monolayer BiOCl on Ti2CCl2 | ML-r²SCAN+rVV10 with HSE06 band edges (remark: this method failed a lab check) | electron injection barrier: 0.04 eV